Machine-learning estimates, not calculations

* tetragonal ZrH2(101)/hexagonal Ta2AlC(0001) interface: ML-r2SCAN+rVV10 work of separation 3.44 J/m²